Machine-learning estimates, not calculations

Calculations on the Ag_Hf–Va_O pair in baddeleyite-type HfO2 with estimated HSE yield a binding energy (positive if they attract) (Ag_Hf(-3) + v_O(+2) → Ag_Hf–v_O(-1)) of 2.68 eV.